Machine-learning estimates, not calculations

[estimated r²SCAN+rVV10] Fm-3m Th(111) on Fm-3m Ni(100): interfacial work of separation = 4.24 J/m²
[estimated r²SCAN+rVV10] hexagonal Ti(0001)/scheelite-type SrZnF4(101) (remark: this method failed a lab check: work of separation): interfacial work of separation = 2.48 J/m²
[estimated r²SCAN+rVV10] P63mc CdS(10-10) on C2/m HgCdO2(100): interfacial work of separation = 0.63 J/m²
[estimated r²SCAN+rVV10] I4/mcm Ta2B(001) on Fm-3m MgO(100) (remark: this method failed a lab check: work of separation): interfacial work of separation = 1.39 J/m²
[estimated r²SCAN+rVV10] NaCl-type NdSb(100)/tetragonal Ni2B(101): interfacial work of separation = 2.49 J/m²
[estimated r²SCAN+rVV10] Pm-3n Mo3Ga(110) on Pnma Sr3SiO(010) (remark: this method failed a lab check: work of separation): interfacial work of separation = 1.87 J/m²
[estimated r²SCAN+rVV10] orthorhombic MoO3(100)/tetragonal SrS2(001): interfacial work of separation = 0.53 J/m²
[estimated r²SCAN+rVV10] zinc-blende ZnTe(110)/rhombohedral Ba2BiSbO6(0001): interfacial work of separation = 0.4 J/m²